Throughout this document, values are a machine-learned model's estimates of what the named functional would produce, not calculations or measurements. Some random noise has been added.

Q: What is the ML-estimated DFT (r2SCAN) interfacial work of separation for the Rh(111)/Ga<sub>2</sub>O<sub>3</sub>(100) (β-gallia type) interface with 9.5 Cl atoms per square nanometre (remark: not checked against measurements)? A: 0.0 J/m2.
[ML-estimated r²SCAN+rVV10] The film-substrate work of separation (including relaxation, with the impurity remaining on the surface where it is more stable) for the Pd(111)/Ti-terminated aluminium diboride-type TiB<sub>2</sub>(0001) junction incorporating a sheet density of 5.4e14 F atoms per cm² (remark: this method has passed no lab check, and failed one on pairs that react) is 2.5 J/m2.
System: Fe(110) on B-terminated aluminium diboride-type TiB<sub>2</sub>(0001) with H at 14.2 atoms per nm² trapped beneath the film (remark: this method has passed no lab check, and failed one on pairs that react); functional: ML-estimated r²SCAN+rVV10; work of adhesion (energy per area to part the interface into relaxed surfaces, leaving the impurity where the energy is lower): 3.7 J/m2.
Turning to RuAl(110) on α-MoB-type MoB(112) with a sheet density of 2.6e14 Cr atoms per cm² where the two meet (remark: this method has passed no lab check, and failed one on pairs that react), the ML-estimated r²SCAN+rVV10 impurity-modified work of separation amounts to about 4.2 J/m2.
Applied to Ag(001) deposited over 6.1 atoms of B per square nanometre on C40-type TaSi<sub>2</sub>(11-21) (remark: not checked against measurements), ML-estimated DFT (r2SCAN) gives the separation energy per unit area (after relaxation, impurity kept on the side that minimizes the energy) as 1.87 J/m2.
For a layer of Ir(111) on a substrate of rutile-type RuO<sub>2</sub>(101) with F at 11.3 atoms per nm² sandwiched between them (remark: this method has passed no lab check, and failed one on pairs that react), ML-estimated r²SCAN+rVV10 gives the work of separation (relaxed separated slabs minus the joined interface, per unit area, with the impurity on its preferred side) as 1.33 J/m2.
For the Sb(0001)/Co2Si-type Ni<sub>2</sub>Si(100) boundary decorated with 10.1 atoms/nm² of Ti (remark: not checked against measurements), the ML-estimated DFT (r2SCAN) work of separation (relaxed, with the impurity staying on whichever surface gives the lower energy) is 2.08 J/m2.
Within ML-estimated DFT (r2SCAN), the interfacial work of separation (both surfaces relaxed, impurity retained by the one that binds it more strongly) for the Ag(111)/B-terminated aluminium diboride-type TaB<sub>2</sub>(0001) interface with an amount of F equivalent to 2/3 ML (remark: not checked against measurements) comes to 0.2 J/m2.
As for Cu(001) in contact with molybdenum disilicide-type MoSi<sub>2</sub>(001) across an interface containing an amount of N equivalent to 0.62 ML (remark: not checked against measurements), the work of separation (relaxed, with the impurity staying on whichever surface gives the lower energy) with ML-estimated DFT (r2SCAN) comes out at 1.5 J/m2.
With ML-estimated DFT (r2SCAN), the relaxed adhesion energy (work per area to split the interface, minimized over which surface keeps the impurity) for the interface between Pd(111) and SiO<sub>2</sub>(101) (α-cristobalite type) containing 9.8e14 atoms/cm² of O (remark: not checked against measurements) is about 0.13 J/m2.
ML-estimated DFT (r2SCAN) | the Sn(100)/B-terminated aluminium diboride-type ZrB<sub>2</sub>(0001) stack with B at an areal density of 6.2 nm^-2 between the layers (remark: not checked against measurements) | interfacial work of separation | 0.82 J/m2
When W(110) in contact with β-YF3-type YF<sub>3</sub>(001) across an interface containing 9.2 atoms/nm² of Mn (remark: this method failed a lab check: a work of adhesion's change between two substrates) is treated with ML-estimated r²SCAN+rVV10, the relaxed work of separation (cost per unit area of detaching the film, with the impurity on the more favourable face) is 1.4 J/m2.
Turning to Pt(111) deposited over 1.2e15 atoms/cm² of Cl on B-terminated rhenium diboride-type ReB<sub>2</sub>(0001) (remark: not checked against measurements), the ML-estimated DFT (r2SCAN) film-substrate work of separation (including relaxation, with the impurity remaining on the surface where it is more stable) amounts to 1.1 J/m2.
Evaluating the relaxed film-substrate work of separation for the Ir(111)/Fe2P-type Pd<sub>2</sub>Si(11-21) interface with B impurities at 9.4e14 cm⁻² (remark: this method has passed no lab check, and failed one on pairs that react) with ML-estimated r²SCAN+rVV10 gives about 3.1 J/m2.
In ML-estimated DFT (r2SCAN), the relaxed separation energy per unit area associated with Sn(100) on FeSi-type CoSi(110) with 13.5 atoms/nm² of O where the two meet (remark: not checked against measurements) is 1.2 J/m2.
The ML-estimated DFT (r2SCAN) relaxed separation energy per unit area for ruthenium diboride-type OsB<sub>2</sub>(110) covered first with 8.2 atoms/nm² of S and then with Tl(0001) (remark: not checked against measurements) is 0.51 J/m2.
